Learned estimates of DFT results for known or invented materials (not first-principles results):

ML-DFT (r2SCAN) run on MgSe2Zn in P3m1 finished: electron mass (along c) = 0.179 m_e